a-HfO$_{2}$–IrRu interface by ML-DFT (r2SCAN) (remark: a learned potential made the glass) => unrelaxed work of adhesion 2.11 J m-2
a-HfO$_{2}$–crystalline V$_{3}$TiN$_{4}$ interface, with 2 O/nm² at the interface by ML-DFT (r2SCAN) (remark: a learned potential made the glass) => unrelaxed work of adhesion 2.92 J m-2
a-ZrO$_{2}$–Ru$_{3}$Pb interface by ML-DFT (r2SCAN) (remark: a learned potential made the glass) => unrelaxed work of adhesion 0.36 J m-2
a-Al$_{2}$O$_{3}$–CdV interface by ML-DFT (r2SCAN) (remark: a learned potential made the glass) => unrelaxed work of adhesion 0.65 J m-2
a-HfSiO$_{4}$–Al$_{3}$Ca interface by ML-DFT (r2SCAN) (remark: a learned potential made the glass) => unrelaxed work of adhesion 1.68 J m-2
Lu3Re on amorphous ZrO2 by ML-DFT (r2SCAN) (remark: a learned potential made the glass) => unrelaxed work of adhesion 4.33 J m-2
a-HfO$_{2}$–GaV interface, with 7 O/nm² at the interface by ML-DFT (r2SCAN) (remark: a learned potential made the glass) => unrelaxed work of adhesion 2.64 J m-2
a-HfO$_{2}$–CrNb interface, with 4.5 O/nm² at the interface by ML-DFT (r2SCAN) (remark: a learned potential made the glass) => unrelaxed work of adhesion 3.17 J m-2
crystalline HfSr on amorphous Al2O3 by ML-DFT (r2SCAN) (remark: a learned potential made the glass) => unrelaxed work of adhesion 3.25 J m-2
a-Al$_{2}$O$_{3}$–V$_{3}$Hf interface by ML-DFT (r2SCAN) (remark: a learned potential made the glass) => unrelaxed work of adhesion 3.53 J m-2
a-ZrO$_{2}$–crystalline Mo$_{3}$Mg interface, with 2 O/nm² at the interface by ML-DFT (r2SCAN) (remark: a learned potential made the glass) => unrelaxed work of adhesion 3.05 J m-2
crystalline Mo3AlN4 on amorphous HfO2 by ML-DFT (r2SCAN) (remark: a learned potential made the glass) => unrelaxed work of adhesion 2.44 J m-2
a-Al$_{2}$O$_{3}$–crystalline Ti$_{3}$CaN$_{4}$ interface, with 2 O/nm² at the interface by ML-DFT (r2SCAN) (remark: a learned potential made the glass) => unrelaxed work of adhesion 2.84 J m-2
largely disordered SrZr on amorphous HfO2 by ML-DFT (r2SCAN) (remark: a learned potential made the glass) => unrelaxed work of adhesion 3.33 J m-2
a-HfSiO$_{4}$–crystalline MoTcC$_{2}$ interface by ML-DFT (r2SCAN) (remark: a learned potential made the glass) => unrelaxed work of adhesion 0.78 J m-2
OsRu on amorphous HfSiO4 by ML-DFT (r2SCAN) (remark: a learned potential made the glass) => unrelaxed work of adhesion 1.12 J m-2
crystalline RuW on amorphous HfO2 by ML-DFT (r2SCAN) (remark: a learned potential made the glass) => unrelaxed work of adhesion 2.66 J m-2
a-HfSiO$_{4}$–Au$_{3}$Mg interface by ML-DFT (r2SCAN) (remark: a learned potential made the glass) => unrelaxed work of adhesion 1.07 J m-2
a-HfSiO$_{4}$–Pt$_{3}$Pd interface, with 7 O/nm² at the interface by ML-DFT (r2SCAN) (remark: a learned potential made the glass) => unrelaxed work of adhesion 1.09 J m-2
a-SiO$_{2}$–Sr interface by ML-DFT (r2SCAN) (remark: a learned potential made the glass) => unrelaxed work of adhesion 3.20 J m-2
a-HfSiO$_{4}$–largely disordered Sr interface, with 4.5 O/nm² at the interface by ML-DFT (r2SCAN) (remark: a learned potential made the glass) => unrelaxed work of adhesion 2.64 J m-2
a-ZrO$_{2}$–IrMg interface by ML-DFT (r2SCAN) (remark: a learned potential made the glass) => unrelaxed work of adhesion 2.78 J m-2
crystalline YZrN2 on amorphous ZrO2 with 4.5 O/nm² between them by ML-DFT (r2SCAN) (remark: a learned potential made the glass) => unrelaxed work of adhesion 5.05 J m-2
a-Al$_{2}$O$_{3}$–crystalline V$_{3}$MoN$_{4}$ interface, with 4.5 O/nm² at the interface by ML-DFT (r2SCAN) (remark: a learned potential made the glass) => unrelaxed work of adhesion 2.89 J m-2